Machine-learning estimates for possibly hypothetical materials

Crystal & Symmetry & Theory & Highest plasma frequency [eV] \\
\hline
Zn$_6$InGa$_{10}$Cu$_2$Ni & C2/m, No. 12 & ML-r2SCAN & 7.01 \\